Sc₂GeTe (space group R3̄m, #166)
functional: ML-r2SCAN meta-GGA
intrinsic resistivity at 300 K: 24.4 μΩ cm

Sc6YN7 (space group I4/mmm)
functional: ML-r2SCAN meta-GGA
intrinsic resistivity at 300 K: 37.9 μΩ cm

GaNd (space group P4/nmm, #129)
functional: ML-r2SCAN meta-GGA
intrinsic resistivity at 300 K: 65 μΩ cm

AgNiTiS3 (space group P21/m)
functional: ML-PBEsol with spin–orbit coupling
intrinsic resistivity at 300 K: 136 μΩ cm